Estimates for ideal, clean interfaces

Formula & Theory & Interfacial work of separation [J m⁻²] \\
\hline
SrSi6N8(100)/LiTa3O8(010) & ML-estimated r2SCAN+rVV10 & 2.5 \\
Pm-3m NbIr3(110) on Fm-3m Pt(111) & ML-estimated r2SCAN+rVV10 & 4.88 \\
Sr3Ti2O7(001)/AgScSe2(10-10) & ML-estimated r2SCAN+rVV10 & 0.44 \\
RuSb2(110)/BP(110) & ML-estimated r2SCAN+rVV10 & 1.88 \\
P63/mmc Pt2B(0001) on P21/c MoO2(10-1) & ML-estimated r2SCAN+rVV10 & 1.2 \\
Ag2O(110)/NaCl(110) & ML-estimated r2SCAN+rVV10 & 0.77 \\
Si(110)/TlInS2(10-12) & ML-estimated r2SCAN+rVV10 & 1.44 \\
P-62m TaN(11-20) on Fm-3m HoTe(100) & ML-estimated r2SCAN+rVV10 & 1.72 \\